Surrogate-model predictions

YB6(111)–Ga(010) interface; ML-predicted r2SCAN+rVV10 (remark: this method has passed no lab check, and failed one on pairs that react); W_sep 1.22 J/m²
film of Cs2HgO2(101) on CaZnF4(112); ML-predicted r2SCAN+rVV10; W_sep 0.44 J/m²
film of MoSi2(001) on Hf2Si(101); ML-predicted r2SCAN+rVV10; W_sep 3.78 J/m²
film of SrSn(010) on Mg4Nb2O9(0001); ML-predicted r2SCAN+rVV10 (remark: this method failed a lab check: work of separation); W_sep 1.23 J/m²
film of TbAs(100) on BaSiO3(001); ML-predicted r2SCAN+rVV10 (remark: this method failed a lab check: work of separation); W_sep 0.61 J/m²
film of Pb(100) on TaRu(110); ML-predicted r2SCAN+rVV10; W_sep 2.41 J/m²
film of YRh2(100) on Al(110); ML-predicted r2SCAN+rVV10; W_sep 3.95 J/m²
film of NiSb2(110) on YMg(110); ML-predicted r2SCAN+rVV10; W_sep 2.63 J/m²
P4/mmm CoPt(100) on Cmcm ScGe(010); ML-predicted r2SCAN+rVV10; W_sep 3.88 J/m²
film of YGe3(010) on Li(110); ML-predicted r2SCAN+rVV10; W_sep 2.28 J/m²
film of CoPt(100) on ScAl3(100); ML-predicted r2SCAN+rVV10; W_sep 4.34 J/m²
film of Nb(100) on PrBr3(11-20); ML-predicted r2SCAN+rVV10 (remark: this method failed a lab check: work of separation); W_sep 0.85 J/m²
film of TiAl3(112) on AlGaN2(010) [wurtzite (10-10)]; ML-predicted r2SCAN+rVV10 (remark: this method failed a lab check: work of separation); W_sep 2.49 J/m²
film of Bi4Se3(0001) on hexagonal MoTe2(0001); ML-predicted r2SCAN+rVV10 (remark: this method failed a lab check: work of separation); W_sep 0.31 J/m²
film of LaRu2(110) on hexagonal MoS2(0001); ML-predicted r2SCAN+rVV10 (remark: this method failed a lab check: work of separation); W_sep 1.64 J/m²
film of Al(111) on CaCO3(0001); ML-predicted r2SCAN+rVV10 (remark: this method failed a lab check: work of separation); W_sep 0.5 J/m²
film of Hf(0001) on RbAu(110); ML-predicted r2SCAN+rVV10 (remark: this method failed a lab check: work of separation); W_sep 1.84 J/m²
Pmmn Cu3Al(100) on P-3m1 Er2O2Se(0001); ML-predicted r2SCAN+rVV10 (remark: this method failed a lab check: work of separation); W_sep 1.13 J/m²
film of Pd3S(111) on Li(110); ML-predicted r2SCAN+rVV10; W_sep 2.7 J/m²
film of YB2(11-20) on Pt2Ge3(001); ML-predicted r2SCAN+rVV10; W_sep 2.78 J/m²
film of cubic ZnS(100) on ZnO(10-10); ML-predicted r2SCAN+rVV10; W_sep 1.21 J/m²
film of Pr2O2Se(01-11) on LaOCl(001); ML-predicted r2SCAN+rVV10; W_sep 0.55 J/m²
film of FeNi(100) on MoGe2(001); ML-predicted r2SCAN+rVV10; W_sep 3.65 J/m²
RhSi(110)–Bi(0001) interface; ML-predicted r2SCAN+rVV10 (remark: this method has passed no lab check, and failed one on pairs that react); W_sep 0.91 J/m²
film of Pt3Si(110) on PbTe(100); ML-predicted r2SCAN+rVV10 (remark: this method failed a lab check: work of separation); W_sep 1.43 J/m²
film of Co2MnSi(111) on AlAs(111)A; ML-predicted r2SCAN+rVV10 (remark: this method failed a lab check: work of separation); W_sep 2.69 J/m²
film of AlB2-type YSi2(11-20) on Os(0001); ML-predicted r2SCAN+rVV10; W_sep 3.55 J/m²
Pbcn W2C(101) on Fm-3m NaBr(110); ML-predicted r2SCAN+rVV10 (remark: this method failed a lab check: work of separation); W_sep 0.92 J/m²
film of PdCu3(110) on tetragonal BaTiO3(100); ML-predicted r2SCAN+rVV10 (remark: this method failed a lab check: work of separation); W_sep 1.59 J/m²
film of ThRh3(110) on NbPd3(001); ML-predicted r2SCAN+rVV10; W_sep 5.02 J/m²
film of Te3SeO8(001) on rhombohedral BaTiO3(11-20); ML-predicted r2SCAN+rVV10; W_sep 0.5 J/m²
film of SmRh(100) on MgTe2(100); ML-predicted r2SCAN+rVV10 (remark: this method failed a lab check: work of separation); W_sep 2.38 J/m²